Calculated results with some random noise added

{"formula": "monoclinic HfO2", "case": "In incorporated on the Hf sublattice adjacent to Nb incorporated on the Hf sublattice", "xc": "approximate hybrid DFT (HSE06)", "binding energy of the complex (In_Hf× + Nb_Hf• ⇌ (In_Hf-Nb_Hf)•, energy released on pairing) [eV]": 0.18}
{"formula": "h-BN", "case": "Mg incorporated on the B sublattice adjacent to Mg incorporated on the B sublattice", "xc": "approximate hybrid DFT (HSE06)", "remark": "the host may rearrange around Mg_B–Mg_B(+1); Mg_B–Mg_B can rearrange into a lower defect", "donor ionization energy (+/0) [eV]": 4.28}
{"formula": "bixbyite In2O3", "sg": "Ia-3", "case": "N on O's site next to interstitial H", "xc": "approximate hybrid DFT (HSE06)", "remark": "N_O–H_i(+6) is lower with its parts further apart; N_O–H_i(+6) may not be converged; N_O–H_i(+4) may not be converged; the host may rearrange around N_O–H_i(+6)", "transition level ε(6+/4+) measured from the VBM [eV]": 0.19}
{"formula": "baddeleyite (ZrO2)", "case": "Sc incorporated on the Zr sublattice adjacent to Si incorporated on the Zr sublattice", "xc": "approximate hybrid DFT (HSE06)", "remark": "the host may rearrange around Sc_Zr–Si_Zr(+1)", "transition level ε(+/0) measured from the VBM [eV]": 0.79}
{"formula": "cuprite Cu2O", "case": "Na incorporated on the Cu sublattice adjacent to a vacant Cu site", "xc": "approximate hybrid DFT (HSE06)", "remark": "the host may rearrange around v_Cu(0)", "binding energy of the complex (Fermi level at the valence band maximum, energy released on pairing) [eV]": 0.43}
{"formula": "hexagonal GaN", "case": "In incorporated on the Ga sublattice adjacent to a vacant Ga site", "xc": "approximate hybrid DFT (HSE06)", "remark": "In_Ga–v_Ga(+1) can rearrange into a lower defect; In_Ga–v_Ga can rearrange into a lower defect", "binding energy of the complex (Fermi level at the valence band maximum, energy released on pairing) [eV]": 0.03}
{"formula": "cubic CaF2", "sg": "Fm-3m", "case": "vacant Ca site adjacent to H in an interstitial position", "xc": "approximate hybrid DFT (HSE06)", "binding energy of the complex (Va_Ca′ + H_i• ⇌ (Va_Ca-H_i)×, energy released on pairing) [eV]": 1.7}
{"formula": "CuAu-I ordered InGaAs2", "sg": "P-4m2", "case": "S on As's site next to Si on Ga's site, an ordered alloy", "xc": "approximate hybrid DFT (HSE06)", "binding energy of the complex (S_As• + Si_Ga• ⇌ (S_As-Si_Ga)••, energy released on pairing) [eV]": -0.62}
{"formula": "2H-AlN", "case": "Ca incorporated on the Al sublattice adjacent to Ca incorporated on the Al sublattice", "xc": "approximate hybrid DFT (HSE06)", "transition level ε(-/2-) measured from the VBM [eV]": 1.31}
{"formula": "hexagonal La2O3", "sg": "P-3m1", "case": "Sr incorporated on the La sublattice adjacent to Zr incorporated on the La sublattice", "xc": "approximate hybrid DFT (HSE06)", "remark": "the host may rearrange around Sr_La–Zr_La(-1)", "acceptor ionization energy (0/-) [eV]": 4.67}
{"formula": "diamond cubic Si", "sg": "Fd-3m", "case": "Au at a substitutional site adjacent to Te at a substitutional site", "xc": "approximate hybrid DFT (HSE06)", "binding energy of the complex (neutral defects, energy released on pairing) [eV]": 2.25}
{"formula": "SiO2", "sg": "P3221", "case": "Fe migration by the interstitial mechanism, α-quartz, charge +1, unpaired electrons: 3", "xc": "approximate DFT (r2SCAN)", "migration energy (Em) parallel to [0 0 1] [eV]": 0.32}
{"formula": "zinc-blende GaAs", "sg": "F-43m", "case": "Mg on Ga's site next to a vacancy of Ga", "xc": "approximate hybrid DFT (HSE06)", "remark": "Mg_Ga–v_Ga can rearrange into a lower defect", "transition level ε(3-/4-) measured down from the CBM [eV]": -0.09}
{"formula": "theta-Al2O3", "case": "vacant O site adjacent to H in an interstitial position", "xc": "approximate hybrid DFT (HSE06)", "remark": "the atom fills the vacancy", "transition level ε(+/-) measured from the VBM [eV]": 5.25}
{"formula": "β-Si3N4", "sg": "P63/m", "case": "C on N's site next to Ti on Si's site", "xc": "approximate hybrid DFT (HSE06)", "binding energy of the complex (neutral defects, energy released on pairing) [eV]": -0.29}
{"formula": "monoclinic ordered Hf0.5Zr0.5O2", "sg": "Pc", "case": "La incorporated on the Hf sublattice adjacent to W incorporated on the Hf sublattice, long-range-ordered alloy", "xc": "approximate hybrid DFT (HSE06)", "binding energy of the complex (La_Hf′ + W_Hf•• ⇌ (La_Hf-W_Hf)•, energy released on pairing) [eV]": 0.73}
{"formula": "4H-SiC", "sg": "P63mc", "case": "Mg on Si's site next to Si on C's site", "xc": "approximate hybrid DFT (HSE06)", "acceptor ionization energy (0/-) [eV]": 1.67}
{"formula": "zircon-type ZrSiO4", "sg": "I4_1/amd", "case": "migration of the Mg interstitial, +2 charge state", "xc": "approximate DFT (r2SCAN)", "migration energy (Em) parallel to [0 0 1] [eV]": 0.26}
{"formula": "zircon-type HfSiO4", "sg": "I4_1/amd", "case": "migration of the La interstitial, +3 charge state", "xc": "approximate DFT (r2SCAN)", "migration energy (Em) parallel to [0 0 1] [eV]": 1.71}
{"formula": "bixbyite Y2O3", "case": "Zr incorporated on the Y sublattice adjacent to a vacant O site", "xc": "approximate hybrid DFT (HSE06)", "binding energy of the complex (Zr_Y× + Va_O× ⇌ (Zr_Y-Va_O)×, energy released on pairing) [eV]": 0.97}
{"formula": "tetragonal SrTiO3", "sg": "I4/mcm", "case": "migration of the Co interstitial, +2 charge state, unpaired electrons: 1", "xc": "approximate DFT (r2SCAN)", "remark": "The search reached its limit of time before it had tried every likely hop, so a lower path is likelier than usual; If the spin changes on the way, to 3 unpaired electrons, the barrier in r2SCAN could be as low as 1.56 eV; If the spin changes on the way, to 3 unpaired electrons, the barrier in HSE06 could be as low as 1.48 eV", "migration barrier for 3D percolation [eV]": 1.72}
{"formula": "hexagonal GeO2", "case": "P incorporated on the Ge sublattice adjacent to a vacant Ge site", "xc": "approximate hybrid DFT (HSE06)", "remark": "P_Ge–v_Ge(-3) may not be converged; P_Ge–v_Ge can rearrange into a lower defect", "transition level ε(-/3-) measured from the VBM [eV]": 4.36}
{"formula": "zinc-blende InP", "sg": "F-43m", "case": "Cd on In's site next to Mg on In's site", "xc": "approximate hybrid DFT (HSE06)", "transition level ε(-/2-) measured from the VBM [eV]": -0.06}
{"formula": "β-Ga2O3", "sg": "C2/m", "case": "Mg incorporated on the Ga sublattice adjacent to a Ga interstitial", "xc": "approximate hybrid DFT (HSE06)", "transition level ε(2+/0) measured from the VBM [eV]": 4.46}